Approximate values from a learned model for real and hypothetical materials (not calculations).

Calculations on the BaAg5(0001) [P6/mmm]/HfO2(10-1) [P2_1/c] interface, coincidence cell 2 with ML-r²SCAN+rVV10 with HSE06 band edges (remark: this method failed a lab check) yield an n-type Schottky barrier of 1.6 eV.
With ML-r²SCAN+rVV10, we obtain for glassy Fe–Zr–H (64 at.% Fe, 7 at.% Zr and 29 at.% H, ρ = 1.976 g/cm³) (remark: a learned potential made the glass) a formation energy relative to the pure elements of 0.1 eV per atom.
With ML-r²SCAN+rVV10, we obtain for a film of Sn(100) [I4_1/amd] on Ar(100) [Fm-3m], coincidence cell 2 (remark: this method failed a lab check) a work of separation W_sep of 0.1 J/m².
Calculations on CeSbOSe2 (001) (P2_1/m) with ML-r²SCAN yield a work function φ of 4.5 eV.
Calculations on the Ag4SiO4(110) [P4_2/n]/Ba2HfS4(001) [I4/mmm] interface with ML-r²SCAN+rVV10 with HSE06 band edges yield a hole barrier from the film into the substrate of 0.1 eV.
With ML-r²SCAN with HSE06's shift, we obtain for glassy SiAlON (25.6 at.% Si, 15 at.% Al, 30.9 at.% O and 28.5 at.% N) (remark: a learned potential made the glass; this method failed a lab check) an estimated Tauc-plot optical bandgap of 5.2 eV.
Calculations on BaTiO3/Ca0.5Ba0.5SnO3 on LaGa0.5Sc0.5O3(001) with an ML model of a dielectric-dependent hybrid + SOC (remark: this method failed a lab check) yield an electron barrier from the first layer into the second layer of 0.1 eV.
With ML-r²SCAN, we obtain for MoCu3Mn3TaSc2 (P222_1) a plasma energy ħω_p of 2.2 eV.
With ML-r²SCAN with HSE06's shift, we obtain for glassy yttrium boron lithium oxide (B/(Y+B+Li) = 0.21, Li/(Y+B+Li) = 0.03) (remark: a learned potential made the glass; this method failed a lab check) an estimated Tauc-plot optical bandgap of 5.6 eV.
With ML-r²SCAN+U, we obtain for Fe2In2ScLuO8 (P-1) an estimated Eg of 1.2 eV.
Calculations on Lu3Ga3Ag6Se4O8 (C2) with ML-r²SCAN+rVV10 (remark: without LO-TO splitting) yield a maximum zone-center phonon frequency (no LO-TO splitting) of 673 cm⁻¹.
Calculations on Ba2Cr3O8 (P-1) (at 300 K) with ML-r²SCAN+U yield an isotope-pure lattice thermal conductivity (LTC) of 5 W/(m·K).
With ML-r²SCAN, we obtain for the (110) face of Zn-Co-Sn compound Zn2CoSn3 (Cmmm) a work function φ of 4.3 eV.
With ML-r²SCAN, we obtain for KClF6 (R-3m) an electron band mass of 4 m0.
Calculations on a ZrPt3/AlN(10-10) Schottky junction with ML-r²SCAN with HSE06 band edges (remark: this method failed a lab check) yield an n-type Schottky barrier of 3.0 eV.
With ML-r²SCAN+rVV10, we obtain for the (100) surface of W2Sn (Fddd) a surface energy per unit area of 1.5 J/m².
With ML-r²SCAN+rVV10, we obtain for glassy tantalum lanthanum tungsten oxide (La/(Ta+La+W) = 0.19, W/(Ta+La+W) = 0.17) (remark: a learned potential made the glass) a density ρ of 7.0 g cm⁻³.
With ML-r²SCAN+rVV10, we obtain for a film of ZnSe(100) [F-43m] on Ti2GaN(10-10) [P6_3/mmc] (remark: this method failed a lab check) a work of separation W_sep of 1.1 J/m².
Calculations on CuC6H8O4·2H2O (2-13) (P-1) (from the bulk band edges) with ML-r²SCAN yield an ionization potential of 5.8 eV.
With ML-HSE, we obtain for the rhodium cerium oxide Rh2CeO5 (P-1) an estimated Eg of 1.8 eV.
Calculations on the (210) face of copper mercury indium sulfide CuHg2InS4 (Pmn2_1) with ML-r²SCAN yield a surface energy per unit area of 0.3 J/m².
Calculations on double-layer CoC3NH4I with ML-r²SCAN+rVV10 (remark: this method failed a lab check) yield an ideal work of separation of 0.23 J/m².
With ML-r²SCAN, we obtain for melt-quenched amorphous Co–W–B (67 at.% Co, 8 at.% W and 25 at.% B) (remark: a learned potential made the glass) a formation energy relative to the pure elements of 0.0 eV per atom.
With ML-r²SCAN, we obtain for the tantalum nitride Ta3N4 (I-43d) an estimated Eg of 0.0 eV.